Estimated by a model fitted to DFT

At the ML-predicted r²SCAN+rVV10 level, Pm-3m TbHg(110) on Pnma BaCO3(001) (remark: this method failed a lab check: work of separation) shows an ideal work of separation of 1.03 J/m². At the ML-predicted r²SCAN+rVV10 level, CrO2(100) [P4_2/mnm] on a Mo2C(101) [Pbcn] substrate shows an ideal work of separation of 3.03 J/m². According to ML-predicted r²SCAN+rVV10, Cmcm ZrSi(010) on I4/mmm HfH2(112) has an ideal work of separation of 2.34 J/m². At the ML-predicted r²SCAN+rVV10 level, TaB(111) [Cmcm] on a PtGe(101) [Pnma] substrate shows an ideal work of separation of 3.4 J/m². At the ML-predicted r²SCAN+rVV10 level, Na(111) [Im-3m] on a ScNbO4(010) [P2/c] substrate (remark: this method failed a lab check: work of separation) shows an ideal work of separation of 0.7 J/m². According to ML-predicted r²SCAN+rVV10, Os(0001) [P6_3/mmc] on a Ti5Si3(10-10) [P6_3/mcm] substrate has an ideal work of separation of 5.61 J/m². At the ML-predicted r²SCAN+rVV10 level, Ti3Al(0001) [P6_3/mmc] on a SrCl2(111) [Fm-3m] substrate (remark: this method failed a lab check: work of separation) shows an ideal work of separation of 0.74 J/m². According to ML-predicted r²SCAN+rVV10, Pt(001) bonded to polar orthorhombic hafnia-type ZrO2(100) (remark: this method failed a lab check: a work of adhesion's change between two substrates) has an ideal work of separation of 1.47 J/m².